Approximate values from a learned model for possibly hypothetical materials (not first-principles results).

With ML-r2SCAN, we obtain for the lanthanum platinum aluminum silicide LaPt2Al4Si [No. 129] a single-crystal elastic constant C11 of 198 GPa.